Estimated by a model fitted to DFT

formula; space group; case; method; result
wurtzite GaN; P63mc; vacant N site immediately neighbouring interstitial Be; ML-estimated HSE06; neutral binding energy 2.69 eV
4H-SiC; -; substitutional Se on the Si site adjacent to interstitial Ni; surrogate HSE06; neutral complex dissociation energy 0.74 eV
crystalline InGaZnO4, with Ga and Zn ordered in rows; -; S substituting for O as a nearest neighbour of one Al atom in place of a host Ga atom; ML-HSE06; binding energy (positive if they attract) (between neutral defects) -0.09 eV
C; -; +2 state of Se_C + V_C complex, diamond-cubic; ML-HSE06; migration barrier 9.32 eV
monoclinic HfO2; -; Ag_Hf-Si_Hf complex; surrogate HSE06; binding energy of the -2 complex 1.08 eV
zinc-blende GaAs; F-43m; nearest-neighbor pair of a Ga atom occupying an As site and Fe in place of one Ga atom; estimated HSE06; binding energy (positive if they attract) (Fe_Ga(-1) + Ga_As(-1) → Fe_Ga–Ga_As(-2)) 0.27 eV
bixbyite Y2O3; -; Zr on Y's site next to interstitial Fe; ML-HSE06; defect-pair binding energy for Zr_Y(0) + Fe_i(0) → Zr_Y–Fe_i(0) 0.41 eV
zinc-blende InP; -; B on the In site paired with a vacant P site; ML-predicted HSE06; binding energy of the -1 complex -0.11 eV